# Estimates from a network trained on simulations for possibly hypothetical materials (not first-principles results)

crystal & symmetry & theory & ratio of bulk modulus to shear modulus \\
\hline
orthorhombic BaPd5P2 & Immm & ML-DFT (r2SCAN) & 3.60 \\
orthorhombic Ta4Pd & Fmmm & ML-DFT (r2SCAN) & 3.70 \\
hexagonal PdBiSn & P-62m & ML-DFT (r2SCAN) & 5.06 \\
monoclinic Sr2Zn(OH)6 & P21/c & ML-DFT (r2SCAN) & 1.85 \\
tetragonal ZrIrPtZn & I-4m2 & ML-DFT (r2SCAN) & 2.70 \\
NbAuSn & F-43m & ML-DFT (r2SCAN) & 3.27 \\
trigonal TaNbW4 & P-3m1 & ML-DFT (r2SCAN) & 2.37 \\
monoclinic Y4CoTe2Po & P2/m & ML-r2SCAN+rVV10 & 1.69 \\
tetragonal CaTi4NiW6 & P4mm & ML-DFT (r2SCAN) & 2.26 \\
tetragonal Y2FeAgN & P4/mmm & ML-DFT (r2SCAN) & 1.86 \\
monoclinic VZnO5 & Cm & ML-r2SCAN+U+rVV10 & 2.46 \\
monoclinic Sc2CoGe2 & C2/m & ML-DFT (r2SCAN) & 1.59 \\
orthorhombic Ta4CoSi & Cmme & ML-DFT (r2SCAN) & 1.91 \\
trigonal ZrSi2O6 & P-31m & ML-DFT (r2SCAN) & 1.61 \\
Na2BeF4 & Pnma & ML-DFT (r2SCAN) & 2.00 \\
monoclinic Ba3PbZr2O9 & C2 & ML-r2SCAN+U & 1.78 \\